Estimates from a network trained on simulations (not first-principles results):

According to ML-HSE06, Ca5Co3F19 in Cm, monoclinic has an electronic permittivity of 2.26. At the ML-r2SCANh level, As3BiGa7O24Y3 in Cmc21, orthorhombic shows an electronic permittivity of 3.87. According to ML-HSE06, CuNiO2 in C2/m, monoclinic has an electronic permittivity of 5.45. At the ML-r2SCAN and r2SCAN+rVV10 level, CeLi2PbSe4 in Cm, monoclinic shows an electronic permittivity of 8.6. According to ML-r2SCAN+U and HSE06, H3NbNiO6Sr in P21/c, monoclinic has an electronic permittivity of 3.41. According to ML-r2SCAN and r2SCAN+rVV10, ordered CsI0.25Br0.75 in Cmmm, orthorhombic has an electronic permittivity of 2.57. At the ML-PBEsol+U level, CuNiO12V4 in C2, monoclinic shows an electronic permittivity of 4.79. According to ML-r2SCAN, Sr5PaAs3ClO13 in P-1 has an electronic permittivity of 3.44. At the ML-HSE06 level, GdO5ScSi in P1, triclinic shows an electronic permittivity of 3.44. At the ML-r2SCAN and r2SCAN+rVV10 level, Ag3Cl3I2Mg in C2/c, monoclinic shows an electronic permittivity of 4.09. At the ML-r2SCAN level, GaO3Sb in P4mm, tetragonal shows an electronic permittivity by r2SCAN of 4.64. According to ML-r2SCAN, BrHo4O16Rb5Si4 in I-4, tetragonal has an electronic permittivity of 3.13. At the ML-r2SCAN and r2SCAN+rVV10 level, As2S12SrTi2Zr2 in P21, monoclinic shows an electronic permittivity of 7.61. According to ML-r2SCAN, Nb3O24V6Y in R3, rhombohedral has an electronic permittivity of 4.40. According to ML-HSE06, Ca2MnO8Ta2 in C2/c, monoclinic has an electronic permittivity of 3.82. At the ML-r2SCAN and r2SCAN+rVV10 level, S4SnTh in Cmc21, orthorhombic shows an electronic permittivity of 6.98. At the ML-HSE06 level, AlBaCrO4 in P41, tetragonal shows an electronic permittivity of 3.53. According to ML-r2SCAN, CaMgOs4O12 in Immm has an electronic permittivity by r2SCAN of 12.3. According to ML-r2SCANh, strontium tellurate in Pbcn, orthorhombic has an electronic permittivity of 3.02. At the ML-HSE06 level, iron(III) tantalate in P2/c, monoclinic shows an electronic permittivity of 5.28. At the ML-r2SCAN level, Ag3I6Sc in I4/mmm, tetragonal shows an electronic permittivity by r2SCAN of 5.60. According to ML-HSE06, aluminium tantalate in P2/c, monoclinic has an electronic permittivity of 4.06. At the ML-r2SCANh level, Cu2Sb2AsPSe2 in P21/c shows an electronic permittivity of 13.8. At the ML-r2SCAN+U and HSE06 level, Be2Er2Mn6O23P4 in R-3, rhombohedral shows an electronic permittivity of 3.39. At the ML-r2SCAN level, Ca2LaO6Ru in Pnma, orthorhombic shows an electronic permittivity of 5.38. According to ML-HSE06, Ca2ScUS6 in P21/c has an electronic permittivity of 6.14. According to ML-HSE06, Co3Mn(PO4)4 in Pm has an electronic permittivity of 3.87. At the ML-r2SCAN level, BaZn15S16 in Pm shows an electronic permittivity of 5.47. According to ML-HSE06, InAg3P2S8 in C2/c has an electronic permittivity of 5.64. At the ML-r2SCAN level, Ba3InS6Sm in R-3c, rhombohedral shows an electronic permittivity by r2SCAN of 5.39. At the ML-HSE06+D3 level, Mg2Ta2O7 in P21/c shows an electronic permittivity of 3.81. At the ML-r2SCAN level, B6CLi in R-3, rhombohedral shows an electronic permittivity of 6.84.